Rough figures, taken from calculations and perturbed at random

At the approximate HSE06 level, a complex of F in place of one O atom and Ga substituting for Sn in rutile SnO2 shows a binding energy (positive if they attract) (Fermi level at the valence band's top) of 0.15 eV. According to approximate HSE06, a nearest-neighbor pair of an O_i interstitial and aluminum on the silicon site in c-Si has a binding energy of the -1 complex of 0.16 eV. At the approximate HSE06 level, a nearest-neighbor pair of S replacing an O atom and a Ge_Si substitution in quartz (SiO2) (P3221) shows a binding energy of the pair in charge state -1 of 1.19 eV. At the approximate HSE06 level, scandium at a hafnium site beside a nitrogen atom occupying an oxygen site in monoclinic HfO2 (remark: N_O–Sc_Hf(+4) has rearranged away from the named sites) shows a binding energy (positive if they attract) (N_O(+4) + Sc_Hf(0) → N_O–Sc_Hf(+4)) of 1.79 eV. At the approximate HSE06 level, the first-neighbour pair formed by substitutional Al on the Zn site and a vacancy left by a missing Te atom in zinc-blende ZnTe (remark: the host may rearrange around Al_Zn–v_Te(-1); Al_Zn–v_Te can rearrange into a lower defect; v_Te can rearrange into a lower defect) shows a binding energy (attraction positive) for Al_Zn(+1) + v_Te(0) + 2 e⁻ → Al_Zn–v_Te(-1) of 1.98 eV. At the approximate HSE06 level, a complex of B in place of one Ge atom and N substituting for Ge in diamond-cubic Ge shows a binding energy for E_F pinned at the conduction band's bottom of -0.28 eV. According to approximate HSE06, Cl on Se's site next to N on Se's site in bulk 2H-WSe2 has a binding energy (positive if they attract) (Cl_Se(+1) + N_Se(-1) → Cl_Se–N_Se(0)) of 0.43 eV. At the approximate HSE06 level, a vacancy of Cd next to a vacancy of Cd in zinc-blende CdTe (F-43m) (remark: v_Cd–v_Cd can rearrange into a lower defect) shows a charge-conserving binding energy for v_Cd(-2) + v_Cd(0) → v_Cd–v_Cd(-2) of 0.75 eV. According to approximate HSE06, the B_Al-Y_Al pair in wurtzite AlN has a binding energy (positive if they attract) (Fermi level at the conduction band's bottom) of 0.23 eV. According to approximate HSE06, a nearest-neighbor pair of a H_i interstitial and an O atom occupying an As site in zinc-blende GaAs has a complex binding energy with E_F at mid-gap of 1.41 eV. At the approximate HSE06 level, the 1NN complex of Li on the Ga sublattice with C occupying one Ga site in wurtzite GaN (P63mc) (remark: the host may rearrange around C_Ga–Li_Ga(+2)) shows a binding energy associated with C_Ga(+2) + Li_Ga(0) → C_Ga–Li_Ga(+2) of 1.61 eV. At the approximate HSE06 level, N substituting for O next to N in place of one O atom in litharge-type SnO shows a binding energy evaluated at mid-gap of -0.5 eV. According to approximate HSE06, Si substituting for Al adjacent to a single Mg atom replacing Al in rhombohedral LaAlO3 (R-3c) has a complex binding energy for total charge +1 of 0.37 eV. According to approximate HSE06, C on N's site next to a vacancy of O in sinoite (Si2N2O) has a binding energy (positive if they attract) (C_N(0) + v_O(+1) → C_N–v_O(+1)) of 1.32 eV. At the approximate HSE06 level, N on O's site next to a vacancy of O in monoclinic ZrO2 (remark: N_O–v_O(+6) may not be converged) shows an energy lowering upon pairing, N_O(+4) + v_O(+2) → N_O–v_O(+6) of -0.48 eV. At the approximate HSE06 level, gallium substituting for zinc next to interstitial hydrogen in wurtzite ZnO (P63mc) shows a binding energy (positive if they attract) (Fermi level at the valence band's top) of -0.52 eV.